Surrogate-model predictions

compound, functional, remark, interfacial work of separation [J m-2]
In(001) (I4/mmm) grown on Hf(10-10) (P63/mmc), surrogate r2SCAN+rVV10, -, 2.54
P4/mmm TiAl(001) on P-3m1 Ti2O(10-10), surrogate r2SCAN+rVV10, -, 4.48
GdTaO4(010) (P2/c) grown on La2O3(0001) (P-3m1), surrogate r2SCAN+rVV10, -, 1.36
TbHg(110) (Pm-3m) grown on AgGaTe2(101) (I-42d), surrogate r2SCAN+rVV10, this method failed a lab check: work of separation, 1.58
Pd2Ge(10-10) (P-62m) grown on KBr(110) (Fm-3m), surrogate r2SCAN+rVV10, this method failed a lab check: work of separation, 0.6
Pb(111) on LiCl(001) (rock salt structure), surrogate r2SCAN+rVV10, this method failed a lab check: a work of adhesion's change between two substrates, 0.27
MgAu(100) (Pm-3m) grown on TiO2(100) (P42/mnm), surrogate r2SCAN+rVV10, this method failed a lab check: work of separation, 1.78
Cu2CdGeTe4(001) (I-42m) grown on Fe3Al2Si3(001) (P-1), surrogate r2SCAN+rVV10, -, 2
LaCd(111) (Pm-3m) grown on TiAlN2(001) (P4/mmm) [rock salt (100)], surrogate r2SCAN+rVV10, -, 1.53
NdZn(100) (Pm-3m) grown on HfO2(010) (Pbca), surrogate r2SCAN+rVV10, this method failed a lab check: work of separation, 2.23
AuZn(110) (Pm-3m) grown on Zr2Si(101) (I4/mcm), surrogate r2SCAN+rVV10, -, 3.13
TaNi2(001) (I4/mmm) grown on HfSiS(001) (P4/nmm), surrogate r2SCAN+rVV10, -, 1.86
Ir3Si4(100) (Pnma) grown on GeO2(10-10) (P3121), surrogate r2SCAN+rVV10, this method failed a lab check: work of separation, 2.8
CrB4(001) (Pnnm) grown on InSe(0001) (P63/mmc), surrogate r2SCAN+rVV10, this method failed a lab check: work of separation, 0.85
Ti3AlC2(0001) (P63/mmc) grown on YH2(110) (Fm-3m), surrogate r2SCAN+rVV10, -, 1.86
LaRh2(111) (Fd-3m) grown on Ti3O(10-10) (P-31c), surrogate r2SCAN+rVV10, -, 3.15
Sr2NBr(0001) (R-3m) grown on TlBiTe2(0001) (R-3m), surrogate r2SCAN+rVV10, -, 0.21
P4/mmm TiAl(101) on Pnna GeAsSe(001), surrogate r2SCAN+rVV10, this method failed a lab check: work of separation, 1.62
TiRe(110) (Pm-3m) grown on Sc2Se3(001) (Fddd), surrogate r2SCAN+rVV10, this method failed a lab check: work of separation, 2.03
TaN(10-10) (P-6m2) grown on LaYO3(100) (Pnma), surrogate r2SCAN+rVV10, this method failed a lab check: work of separation, 1.46
V3Si(110) (Pm-3n) grown on KBr(110) (Fm-3m), surrogate r2SCAN+rVV10, this method failed a lab check: work of separation, 0.91
KNdTe2(0001) (R-3m) grown on Mg3Sb2(10-11) (P-3m1), surrogate r2SCAN+rVV10, -, 0.45
VTc(110) (Pm-3m) grown on ThS2(100) (Pnma), surrogate r2SCAN+rVV10, this method failed a lab check: work of separation, 2.2
Ni(111) (Fm-3m) grown on Li2Se(111) (Fm-3m), surrogate r2SCAN+rVV10, this method failed a lab check: work of separation, 0.81
ZrIr3(100) (Pm-3m) grown on CaF2(111) (Fm-3m), surrogate r2SCAN+rVV10, this method failed a lab check: work of separation, 0.79
LaMg2(110) (Fd-3m) grown on BaBiO3(010) (C2/m), surrogate r2SCAN+rVV10, this method failed a lab check: work of separation, 3.68
Sn(100) coating on ZnTiO3(10−14), surrogate r2SCAN+rVV10, this method failed a lab check: a work of adhesion's change between two substrates, 0.53
VB2(10-12) (P6/mmm) grown on MgSiAs2(001) (I-42d), surrogate r2SCAN+rVV10, this method failed a lab check: work of separation, 2.94
Pt2Si3(0001) (P63/mmc) grown on CaCN2(01-12) (R-3m), surrogate r2SCAN+rVV10, this method failed a lab check: work of separation, 0.77
P63mc CdSe(10-10) on P-3m1 MgAl2C2(10-11), surrogate r2SCAN+rVV10, -, 0.67
Ta(111) (Im-3m) grown on W(110) (Im-3m), surrogate r2SCAN+rVV10, -, 5.36
TiAlN2(001) (P4/mmm) [rock salt (100)] grown on LuIr2(110) (Fd-3m), surrogate r2SCAN+rVV10, -, 3.34